Surrogate-model predictions for real and hypothetical materials:

Calculations on TiCrAsPdO8 (space group I4122, No. 98) with ML-r2SCAN+U yield a vibrational free energy F_vib at T = 600 K of -17 meV atom⁻¹. Calculations on K2Mo(NO3)6 (space group R-3, No. 148) with ML-r²SCAN yield a splitting between the lowest CB and the next like-spin CB of 0.03 eV. Calculations on BaGe(CoO3)2 (space group R-3, No. 148) with ML-HSE06 yield an optical polarizability of 15.5 Å³ per formula unit. Calculations on Sn7H10O5 (space group P21, No. 4) with ML-r2SCAN+rVV10 shifted to the HSE06 gap yield a refractive-index anisotropy at 589 nm of 0.092.